Machine-learning estimates, not calculations

crystal, method, remark, result
ZnP2(001) (P43212)/Si2N2O(110) (Cmc21) stack, estimated r2SCAN+rVV10, -, interface separation energy 1.89 J/m²
PdGe(011) (Pnma)/TaN(10-10) (P-6m2) stack, estimated r2SCAN+rVV10, -, interface separation energy 1.22 J/m²
Ru2Si(001) (Pnma)/NiSi(011) (Pnma) stack, estimated r2SCAN+rVV10, -, interface separation energy 3.28 J/m²
Pnnm CrB4(100) on Pm-3m SrTiO3(100), estimated r2SCAN+rVV10, this method failed a lab check: work of separation, interface separation energy 3.26 J/m²
Ce(111) coating on corundum-structured Al2O3(11−20), estimated r2SCAN+rVV10, this method failed a lab check: a work of adhesion's change between two substrates, work of interfacial separation per unit area 1.81 J/m²
P4/mmm NbIr(110) on Fd-3m YPt2(110), estimated r2SCAN+rVV10, -, interface separation energy 4.04 J/m²
Ce(111) on ZnF2(110) (rutile structure), estimated r2SCAN+rVV10, this method failed a lab check: a work of adhesion's change between two substrates, work of interfacial separation per unit area 1.64 J/m²
Pnma Ca3SiO(001) on F-43m CdTe(110), estimated r2SCAN+rVV10, -, interface separation energy 1.28 J/m²